# ML estimates for possibly hypothetical materials (not first-principles results)

With ML-r2SCAN+rVV10 with HSE06 band edges, we obtain for I41md NbP(001) on P21/m In6S7(001) (remark: this method failed a lab check) a barrier height Φ_Bn of 0.15 eV.